Zr4SnGeC2 in P-6m2; ML-r2SCAN meta-GGA; ε2^inter(1 eV): 25
ordered Mg0.8Zn0.2Ni in P4/mmm; ML-r2SCAN meta-GGA; ε2^inter(1 eV): 29
Ac2Ag2Al in Immm; ML-r2SCAN meta-GGA; ε2^inter(1 eV): 40
CaAu3Ga in P4/nmm; ML-r2SCAN meta-GGA; ε2^inter(1 eV): 39
Ti4Mo5 in C2/m; ML-r2SCAN meta-GGA; ε2^inter(1 eV): 51
Y4Rh2IrGa in P4/mmm; ML-r2SCAN meta-GGA; ε2^inter(1 eV): 30
Ca2Y4PdRh5 in R3; ML-r2SCAN meta-GGA; ε2^inter(1 eV): 37
Gd2Ni7 in R-3m; ML-r2SCAN meta-GGA; ε2^inter(1 eV): 48